Estimates, from a fitted model

# ML-estimated thermal conductivity [W/(cm K)]; ML-estimated highest zone-centre phonon frequency [cm⁻¹]; ML-estimated volume per atom [Å³]
Sr3Hf2ZrTeO11 | 0.0117, 819, 14.2
Ce0.95Eu0.05O1.925 | 0.089, 507, 13.4
HfS5 | 0.051, 516, 22
Pbam Nb4HfTe4 | 0.0196, 250, 24
R-3 Re0.85Al0.15Se2Cl12 | 0.0095, 472, 27
Ho3SbO7 | 0.0170, 803, 13.0
La4GeSe4 | 0.0116, 202, 29
Ba4Hf3S10 | 0.0102, 400, 26
P-1 Hf3In4O12 | 0.0380, 749, 12.2
Y2Te3 | 0.0169, 178, 34
Co2B3Se3 | 0.094, 870, 13.5
Ta2Te3O11 | 0.0216, 929, 15.5
Fm-3m Mg2Ge0.78C0.22 | 0.0414, 338, 19.9
K7Cd4Te8 | 0.0078, 164, 37
Tb3NbO7 | 0.0098, 844, 13.4
N4PSi2 | 0.315, 1164, 11.1
BaIrS3 | 0.0157, 379, 22
RbZn2GeSbP2 | 0.0164, 359, 25
Mg0.99Zn0.01SiN2Sr0.02O0.03 | 0.134, 1000, 10.8
Sc2Si2Se7 | 0.0223, 540, 25
NbNiSn | 0.067, 250, 17.2
Sc0.98Yb0.02BO3 | 0.205, 1289, 10.1
Tl9PrTe6 | 0.00423, 133, 32
Cs2Ce3Br11 | 0.0063, 180, 36